Surrogate-model predictions

According to ML-predicted r²SCAN+rVV10, Al<sub>3</sub>Sc(111) in contact with Ca-ended CaTiO<sub>3</sub>(010) (remark: this method failed a lab check: a work of adhesion's change between two substrates) has a work of separation W<sub>sep</sub> of 1.12 J/m².

At the ML-predicted r²SCAN+rVV10 level, P63/mmc Nb4AlC3(0001) on Pnma Ir2Si(001) shows a work of separation W<sub>sep</sub> of 5 J/m².

According to ML-predicted r²SCAN+rVV10, CaMg<sub>2</sub>N<sub>2</sub>(10-11) grown on RbPrSe<sub>2</sub>(10-11) has a work of separation W<sub>sep</sub> of 0.43 J/m².

According to ML-predicted r²SCAN+rVV10, CuAu(101) in contact with TaC(110) (remark: this method has passed no lab check, and failed one on pairs that react) has a work of separation W<sub>sep</sub> of 3.51 J/m².

According to ML-predicted r²SCAN+rVV10, tetragonal MoO<sub>2</sub>(001) grown on LuN(100) (remark: this method failed a lab check: work of separation) has a work of separation W<sub>sep</sub> of 2.07 J/m².

According to ML-predicted r²SCAN+rVV10, Ag<sub>3</sub>Sn(001) grown on NdRhO<sub>3</sub>(011) (remark: this method failed a lab check: work of separation) has a work of separation W<sub>sep</sub> of 1.83 J/m².

At the ML-predicted r²SCAN+rVV10 level, HfTe<sub>5</sub>(010) grown on Cu<sub>2</sub>HgSiSe<sub>4</sub>(010) (remark: this method failed a lab check: work of separation) shows a work of separation W<sub>sep</sub> of 0.25 J/m².

According to ML-predicted r²SCAN+rVV10, MoB(001) grown on Ge<sub>2</sub>Sb<sub>2</sub>Te<sub>5</sub>(0001) (remark: this method failed a lab check: work of separation) has a work of separation W<sub>sep</sub> of 1.02 J/m².

According to ML-predicted r²SCAN+rVV10, HfS<sub>3</sub>(001) grown on ZnSnF<sub>6</sub>(01-12) has a work of separation W<sub>sep</sub> of 0.19 J/m².

At the ML-predicted r²SCAN+rVV10 level, Zr<sub>5</sub>Te<sub>4</sub>(110) grown on PdHg(101) shows a work of separation W<sub>sep</sub> of 1.36 J/m².

At the ML-predicted r²SCAN+rVV10 level, P4/nmm PaAs2(001) on P63/mmc Co(0001) shows a work of separation W<sub>sep</sub> of 2.78 J/m².

At the ML-predicted r²SCAN+rVV10 level, CsF(100) grown on Ca<sub>4</sub>As<sub>2</sub>O(101) shows a work of separation W<sub>sep</sub> of 0.83 J/m².

According to ML-predicted r²SCAN+rVV10, NbC(100) grown on tetragonal BaTiO<sub>3</sub>(100) (remark: this method failed a lab check: work of separation) has a work of separation W<sub>sep</sub> of 1.34 J/m².

At the ML-predicted r²SCAN+rVV10 level, NdPt<sub>2</sub>(110) grown on fcc Co(110) shows a work of separation W<sub>sep</sub> of 3.4 J/m².

According to ML-predicted r²SCAN+rVV10, Cr<sub>3</sub>C(010) grown on LuPd(100) has a work of separation W<sub>sep</sub> of 3.98 J/m².

According to ML-predicted r²SCAN+rVV10, P4/mcc TaTe4(100) on Pm-3m ScPt(110) has a work of separation W<sub>sep</sub> of 1.22 J/m².

At the ML-predicted r²SCAN+rVV10 level, NiGe(001) grown on ZrRu(110) shows a work of separation W<sub>sep</sub> of 3.51 J/m².

At the ML-predicted r²SCAN+rVV10 level, VP(10-10) grown on PtS<sub>2</sub>(0001) (remark: this method failed a lab check: work of separation) shows a work of separation W<sub>sep</sub> of 0.46 J/m².

At the ML-predicted r²SCAN+rVV10 level, Cu<sub>3</sub>Al(100) grown on PtGe(101) shows a work of separation W<sub>sep</sub> of 2.83 J/m².

According to ML-predicted r²SCAN+rVV10, I4/mcm Co2B(110) on P6422 TaSi2(0001) has a work of separation W<sub>sep</sub> of 4.81 J/m².

According to ML-predicted r²SCAN+rVV10, I4/mmm Y2BiO2(001) on Fm-3m TbAs(100) has a work of separation W<sub>sep</sub> of 1.54 J/m².

According to ML-predicted r²SCAN+rVV10, Pd(001) on Ta-ended TaB2(0001) (aluminium diboride structure) (remark: this method has passed no lab check, and failed one on pairs that react) has a work of separation W<sub>sep</sub> of 5.82 J/m².

According to ML-predicted r²SCAN+rVV10, Cmcm Hf3AlN(001) on P-6m2 LiPd(10-10) has a work of separation W<sub>sep</sub> of 3.67 J/m².

According to ML-predicted r²SCAN+rVV10, Au(111) grown on Sm<sub>2</sub>O<sub>2</sub>Te(101) (remark: this method failed a lab check: work of separation) has a work of separation W<sub>sep</sub> of 1.03 J/m².